A fitted model's guesses for possibly hypothetical materials (not calculations)

Crystal, Case, Method, Remark, Result
crystalline MoTi on amorphous HfSiO4, -, ML-r2SCAN meta-GGA, a learned potential made the glass; this method failed a lab check, "effective gate work function φ_m,eff 4.10 eV"
Mo, single barium impurity atom, ML-r2SCAN meta-GGA, -, heat of solution with respect to the pure elemental solute 6.23 eV